Estimated by a model fitted to DFT

ML-predicted r²SCAN gives diffusion of interstitial arsenic in hexagonal lanthanum(III) oxide (space group P-3m1) (q=+1) a migration barrier of 0.86 eV. estimated r²SCAN predicts that diffusion of interstitial phosphorus in zinc-blende cadmium telluride (space group F-43m) (q=-1) has a migration barrier of 0.77 eV. ML-predicted HSE06 gives diffusion of the As_Zn-V_Zn complex in zinc-blende ZnTe (space group F-43m) (q=-1) a migration barrier of 1.82 eV. ML-estimated HSE06 predicts that P migration by the interstitial mechanism in AlAs (space group F-43m) (zinc-blende, charge +3) has a migration barrier of 1.37 eV. ML-r²SCAN predicts that Ag migration by the interstitial mechanism in In2O3 (space group Ia-3) (bixbyite, charge +2) has a migration barrier of 0.78 eV. surrogate r²SCAN predicts that diffusion of the Na_Si-V_Si complex in fluorite-type nickel disilicide (space group Fm-3m) has a migration barrier of 2.14 eV. ML-r²SCAN predicts that diffusion of interstitial tin in 4H-silicon carbide (space group P63mc) (q=-2) has a migration barrier of 2.04 eV. estimated HSE06 predicts that diffusion of interstitial cobalt in fluorite-type calcium fluoride (space group Fm-3m) (q=+3) has a migration barrier of 2.56 eV. surrogate HSE06 predicts that diffusion of interstitial manganese in cuprite dicopper oxide (space group Pn-3m) (q=+3) has a migration barrier of 0.64 eV. ML-predicted r²SCAN gives Pt migration by the interstitial mechanism in GeO2 (space group P42/mnm) (rutile, charge +2) a migration barrier of 1.21 eV. estimated r²SCAN gives diffusion of interstitial nickel in diamond-cubic silicon (space group Fd-3m) (q=+1) a migration barrier of 0.23 eV. surrogate r²SCAN gives diffusion of interstitial rhenium in orthorhombic disilicon dinitride oxide (space group Cmc21) (q=+2) a migration barrier of 0.93 eV. ML-estimated r²SCAN predicts that diffusion of interstitial chromium in garnet Y3Al5O12 (space group Ia-3d) (q=+1) has a migration barrier of 0.74 eV. ML-predicted r²SCAN predicts that diffusion of the As_Se-V_Se complex in zinc-blende ZnSe (space group F-43m) (q=+1) has a migration barrier of 1.68 eV. ML-estimated HSE06 gives diffusion of the Sn_Zn-V_Zn complex in wurtzite zinc(II) oxide (space group P63mc) (q=-2) a migration barrier of 1.36 eV. estimated r²SCAN predicts that diffusion of interstitial vanadium in zinc-blende gallium antimonide (space group F-43m) (q=+2) has a migration barrier of 1.22 eV. surrogate r²SCAN gives diffusion of interstitial chlorine in bulk 2H-molybdenum(IV) sulfide (space group P63/mmc) (q=+1) a migration barrier of 0.58 eV. ML-estimated HSE06 gives diffusion of the I_N-V_N complex in wurtzite gallium(III) nitride (space group P63mc) (q=+1) a migration barrier of 4.55 eV. ML-r²SCAN predicts that Si migration by the interstitial mechanism in InGaAs2 (space group P-4m2) (ordered zinc-blende, charge 0) has a migration barrier of 0.64 eV. surrogate r²SCAN gives diffusion of interstitial antimony in rhombohedral lanthanum aluminum oxide (space group R-3c) (q=+5) a migration barrier of 2.88 eV. ML-HSE06 gives diffusion of interstitial chromium in zinc-blende boron nitride (space group F-43m) (q=+2) a migration barrier of 2.41 eV. ML-estimated r²SCAN gives diffusion of the Ru_Si-V_Si complex in fluorite-type cobalt disilicide (space group Fm-3m) a migration barrier of 2.02 eV. ML-predicted r²SCAN gives Ge migration by the interstitial mechanism in WSe2 (space group P63/mmc) (bulk 2H, charge 0) a migration barrier of 1.11 eV. surrogate r²SCAN predicts that diffusion of interstitial titanium in wurtzite beryllia (space group P63mc) (q=+4) has a migration barrier of 2.58 eV.